Estimates for ideal, clean interfaces

Crystal  Theory  Remark  W_sep [J/m²]
Fm-3m Pb(111) on I4/mmm SrGa4(101)  ML-r2SCAN+rVV10  -  1.2
CoAl(110) on WO3(−101) (monoclinic tungsten trioxide structure)  ML-r2SCAN+rVV10  this method failed a lab check: a work of adhesion's change between two substrates  1.1
neodymium monotelluride (100) on a calcium fluoride (111) substrate  ML-r2SCAN+rVV10  this method failed a lab check: work of separation  0.5
NdHg (111) on a barium nickelate (101̄0) substrate  ML-r2SCAN+rVV10  this method failed a lab check: work of separation  3.3
ZrRh₃ (110) on a manganese(II) fluoride (100) substrate  ML-r2SCAN+rVV10  this method failed a lab check: work of separation  1.6
Pd₂Ge (101̄0) on a HfRu (110) substrate  ML-r2SCAN+rVV10  -  3.9
C2/c SrSiO3(100) on R-3m CaCN2(01-12)  ML-r2SCAN+rVV10  -  0.8
tungsten carbide (112̄0) on an aluminum (110) substrate  ML-r2SCAN+rVV10  -  3.6
ThIr₅ (0001) on a Na₃OCl (100) substrate  ML-r2SCAN+rVV10  this method failed a lab check: work of separation  1.9
tin (100) on a NbIr₃ (110) substrate  ML-r2SCAN+rVV10  -  3.6
tungsten monoboride (112) on a trinickel phosphide (100) substrate  ML-r2SCAN+rVV10  -  4.6
AuSn₄ (001) on a ruthenium dioxide (100) substrate  ML-r2SCAN+rVV10  -  1.4
Nb₃Pt (110) on a FeNi₃ (100) substrate  ML-r2SCAN+rVV10  -  4.9
P63/mmc Ti(0001) on Cmcm YGe(001)  ML-r2SCAN+rVV10  -  2.8
lanthanum (111)/vanadium monoboride (111)  ML-r2SCAN+rVV10  this method has passed no lab check, and failed one on pairs that react  3
Pm-3m ScF3(110) on C2 BaTi2O5(10-1)  ML-r2SCAN+rVV10  -  1.3
lead (110) on a Hf₃Si₂ (100) substrate  ML-r2SCAN+rVV10  -  2.1
Ti₃B₄ (001) on a palladium diantimonide (110) substrate  ML-r2SCAN+rVV10  -  3
Fdd2 Y3Ge5(001) on R-3m Al4C3(0001)  ML-r2SCAN+rVV10  this method failed a lab check: work of separation  0.9
Fm-3m LaS(100) on Pnma Ir2Si(001)  ML-r2SCAN+rVV10  -  2.9
silver (111) on a sodium antimonide (101̄0) substrate  ML-r2SCAN+rVV10  this method failed a lab check: work of separation  0.7
barium (110)/polar orthorhombic hafnia-structured hafnium oxide (110)  ML-r2SCAN+rVV10  this method failed a lab check: a work of adhesion's change between two substrates  1.2
ditungsten carbide (101) on a technetium (0001) substrate  ML-r2SCAN+rVV10  -  4.9
tellurium dioxide (101) on a lithium hexafluorozirconate (101̄0) substrate  ML-r2SCAN+rVV10  -  0.4